Predictions of a model fitted to DFT for possibly hypothetical materials (not calculations).

Crystal & Symmetry & Method & Remark & Result \\
\hline
Y2CoRu3Al4 & P-4m2 & ML-r²SCAN & - & imaginary part of the dielectric function at 633 nm 19.9 \\
orthorhombic LiB3H8 & Pmmn & ML-r2SCAN+rVV10 shifted to the HSE06 gap & - & static electronic birefringence 0.086 \\
monoclinic Zn3Si4Ni3 & P2/m & ML-r²SCAN & - & estimated band gap including spin-orbit coupling 0.00 eV \\
orthorhombic Sr2PbTe3 & Immm & ML-r2SCAN+rVV10 & - & c-axis electron effective mass 3.9 mₑ \\
YZnHg & P-62m & ML-r²SCAN & - & average interband dielectric loss factor ε″ over the 800–2500 nm band 31.7 \\
orthorhombic Ca2CdGaSe5 & Cmc21 & ML-r²SCAN & - & Debye temperature from the mean phonon frequency 254 K \\
triclinic V6O5F19 & P1 & ML-r2SCAN+U & - & lowest energy among non-FM spin configurations, referenced to FM -2 meV per magnetic atom \\
cubic LiAg3Te2 & Fm-3m & ML-r²SCAN & - & Fröhlich polaron coupling constant for holes 0.95 \\
tetragonal BiAlNbO6 & P42nm & ML-r²SCAN & - & reflection dip wavelength λ_dip 464 nm \\
AlF3(11-20) contacted by Ti6O(0001) & - & ML-r2SCAN+rVV10 with HSE06 band edges & this method failed a lab check & p-type Schottky barrier height 7.70 eV \\
YRh2 & Fd-3m & ML-r²SCAN & - & bulk-to-shear modulus ratio 2.50 \\
orthorhombic SrCaBN2Cl & Pnma & ML-r2SCAN+rVV10 & - & pressure coefficient of the band gap dE_g/dP 70 meV/GPa \\